Estimates for ideal, clean interfaces

crystal & functional & remark & work of separation [J m⁻²] \\
\hline
Cmcm Hf$_3$AlN(001)/R$\bar{3}$m B$_{13}$C$_2$(01$\bar{1}$2) interface & ML-r²SCAN+rVV10 & - & 4.26 \\
I4/mcm Ta$_2$Ni(211)/I4/mmm Mn$_2$Au(110) interface & ML-r²SCAN+rVV10 & - & 3.71 \\
R$\bar{3}$m molybdenum diboride (10$\bar{1}$4)/Cmcm hafnium pentatelluride (010) interface & ML-r²SCAN+rVV10 & - & 0.9 \\
P63mc MoN(10-10) on P-6m2 WC(10-10) & ML-r²SCAN+rVV10 & - & 4.22 \\
Fd$\bar{3}$m NdPt$_2$(111)/F$\bar{4}$3m cadmium telluride (111)A interface & ML-r²SCAN+rVV10 & this method failed a lab check: work of separation & 1.81 \\
Pm$\bar{3}$m TiRu(111)/Fd$\bar{3}$m bismuth ruthenate (111) interface & ML-r²SCAN+rVV10 & - & 3.7 \\
P6$_3$/mmc hafnium(0001)/Pm$\bar{3}$m TiTc(111) interface & ML-r²SCAN+rVV10 & - & 4.75 \\
Fm-3m Li2Te(111) on I-42m Cu2HgGeS4(001) & ML-r²SCAN+rVV10 & - & 0.47 \\
P6/mmm YCo$_5$(0001)/F$\bar{4}$3m indium phosphide (100) interface & ML-r²SCAN+rVV10 & this method failed a lab check: work of separation & 2.65 \\
dinickel silicide (100) (Co2Si type) with an iridium(001) overlayer & ML-r²SCAN+rVV10 & this method has passed no lab check, and failed one on pairs that react & 4.65 \\
Fm$\bar{3}$m holmium arsenide (100)/P4/mmm TiAlN$_2$(110) [rock salt (100)] interface & ML-r²SCAN+rVV10 & - & 1.46 \\
Pm$\bar{3}$m cobalt aluminide (100)/Cmcm FeAl$_6$(001) interface & ML-r²SCAN+rVV10 & - & 5.8 \\
Pnma palladium monogermanide (011)/P$\bar{6}$m2 tungsten carbide (10$\bar{1}$0) interface & ML-r²SCAN+rVV10 & - & 2.15 \\
P6$_3$/mcm Y$_5$Ge$_3$(10$\bar{1}$0)/P6$_3$/mmc molybdenum disulfide (0001) interface & ML-r²SCAN+rVV10 & this method failed a lab check: work of separation & 1.57 \\
Fd-3m SrPd2(111) on Pm-3m Sc3InN(111) & ML-r²SCAN+rVV10 & - & 2.27 \\
P6$_3$/mmc thulium(0001)/Fm$\bar{3}$m PtSn$_2$(110) interface & ML-r²SCAN+rVV10 & - & 2.87 \\